# Approximate values from a learned model (not calculations)

## monoclinic Ac$_4$N$_2$Te$_2$S (space group C2/m)
ML-r²SCAN and r²SCAN+rVV10 results
static dielectric constant ε$_0$: 19.6

## monoclinic UHf(BO$_3$)$_2$ (space group C2/c)
ML-r²SCAN results
formation energy from the elements: -3.03 eV/atom

## F-43m ZnTe(110) on Fd-3m LuIr2(111), fit 2
ML-r²SCAN+rVV10 results
remark: this method failed a lab check
work of separation per unit area: 2.04 J/m²

## cubic SiC (space group F$\bar{4}$3m), P on the C site
ML-r²SCAN with HSE06 band edges results
remark: further charges may be stable
(+/0) donor level above the valence band: 2.22 eV

## amorphous Ge16Se44Te40
ML-r²SCAN+rVV10 results
remark: a learned potential made the glass
formation energy: -0.03 eV/atom

## amorphous SiYAlO$_x$ (Si:Y:Al = 43:36:21)
ML-r²SCAN results
remark: a learned potential made the glass
formation energy: -3.30 eV/atom

## monoclinic La$_8$Ni$_4$Sn (space group C2/m)
ML-r²SCAN results
formation energy from the elements: -0.31 eV/atom

## tetragonal Y$_3$AlN$_4$ (space group I4/mmm)
ML-r²SCAN, without spin-orbit coupling, over all directions results
average electron effective mass: 0.34 m₀

## rhombohedral FrBa$_6$Sr$_6$ (space group R3m)
ML-r²SCAN results
intrinsic resistivity at 300 K: 63 micro-ohm cm

## Im-3m Li(110) on C2221 Y3TaO7(110)
ML-r²SCAN+rVV10 with HSE06 band edges results
remark: this method failed a lab check
n-type Schottky barrier height: 0.42 eV

## hexagonal Tb$_6$Gd$_5$Tm$_9$S$_{30}$ (space group P6$_3$mc)
ML-r²SCAN results
modulus of rigidity (G): 34.6 GPa

## amorphous MgGeLaO$_x$ (Mg:Ge:La = 54:24:22)
ML-r²SCAN with HSE06's shift results
remark: a learned potential made the glass; this method failed a lab check
estimated E$_{Tauc}$: 4.94 eV